ML estimates for known or invented materials (not first-principles results)

ML-r²SCAN+rVV10 run on Zr(0001)/PtCoO2(01−12) (remark: this method failed a lab check) finished: ideal work of separation = 4.80 J/m2